Surrogate-model predictions

4H-SiC, Ge occupying one C site directly beside Mg occupying one Si site; ML-HSE06 (remark: shallow levels aren't counted); transition level above valence band (0/-1) 1.1 eV
monoclinic ZrO2, indium in place of one zirconium atom beside chlorine on the oxygen site; ML-predicted HSE06; reaction energy gain for Cl_O(+3) + In_Zr(-1) → Cl_O–In_Zr(+2) 1.27 eV
beta-Ga2O3 (space group C2/m), silver in place of one gallium atom paired with iron at a gallium site; estimated HSE06; binding energy (positive if they attract) (Fermi level at the conduction band's bottom) -0.31 eV
Hf0.5Zr0.5O2 in hafnia's polar orthorhombic form, with Hf and Zr in alternate (001) planes, Sr_Hf-Zn_Zr complex; ML-estimated HSE06; charge-conserving binding energy for Sr_Hf(0) + Zn_Zr(-2) → Sr_Hf–Zn_Zr(-2) 1.17 eV
monoclinic HfO2 (space group P21/c), Mn_Hf-V_Hf pair; ML-HSE06; binding energy (positive if they attract) (Mn_Hf(-2) + v_Hf(-4) → Mn_Hf–v_Hf(-6)) -1.51 eV
wurtzite AlN, complex of B in place of one Al atom and Cl at a N site; ML-predicted HSE06 (remark: shallow levels aren't counted); location of ε(+1/0) above the valence band edge 4.64 eV
α-quartz GeO2, Hf on Ge's site next to Sc on Ge's site; surrogate HSE06; binding energy (positive if they attract) (Fermi level at mid-gap) 0.05 eV
Al2O3 (space group R-3c), Br migration by the vacancy mechanism, corundum, on O's site, paired with a vacancy of O, charge +3; estimated HSE06; rate-limiting migration barrier 2.53 eV